Surrogate-model predictions

{"compound": "YGe(001)/SiC(100) [F4̄3m] stack", "method": "ML-estimated r2SCAN+rVV10", "remark": "this method failed a lab check: work of separation", "work of separation [J/m²]": 3.56}
{"compound": "RuAl(100)/MoSi₂(101) stack", "method": "ML-estimated r2SCAN+rVV10", "work of separation [J/m²]": 5.84}
{"compound": "PbO(100)/LiO(0001) stack", "method": "ML-estimated r2SCAN+rVV10", "work of separation [J/m²]": 0.47}
{"compound": "Pt(100)/CaH₂(011) stack", "method": "ML-estimated r2SCAN+rVV10", "remark": "this method failed a lab check: work of separation", "work of separation [J/m²]": 2.94}
{"compound": "Ca₂Ge(100)/CdTe(100) stack", "method": "ML-estimated r2SCAN+rVV10", "work of separation [J/m²]": 1.08}
{"compound": "LiPb(112̄0)/SrAs(101̄0) stack", "method": "ML-estimated r2SCAN+rVV10", "remark": "this method failed a lab check: work of separation", "work of separation [J/m²]": 0.99}
{"compound": "Fe₃Si(100)/MoB(001) stack", "method": "ML-estimated r2SCAN+rVV10", "work of separation [J/m²]": 5.14}
{"compound": "P63/mmc MoTe2(0001) on I4/mmm OsAl2(101)", "method": "ML-estimated r2SCAN+rVV10", "work of separation [J/m²]": 0.68}
{"compound": "Fm-3m Ag(111) on Fm-3m PbSe(110)", "method": "ML-estimated r2SCAN+rVV10", "remark": "this method failed a lab check: work of separation", "work of separation [J/m²]": 0.96}
{"compound": "NbSe₂(0001)/TiS₂(0001) stack", "method": "ML-estimated r2SCAN+rVV10", "remark": "this method failed a lab check: work of separation", "work of separation [J/m²]": 0.37}
{"compound": "Rh(001) deposited on rutile-structured GeO₂(101)", "method": "ML-estimated r2SCAN+rVV10", "remark": "this method failed a lab check: a work of adhesion's change between two substrates", "work of separation [J/m²]": 2.17}
{"compound": "CsPbCl₃(100)/rhombohedral MoS₂(0001) stack", "method": "ML-estimated r2SCAN+rVV10", "work of separation [J/m²]": 0.29}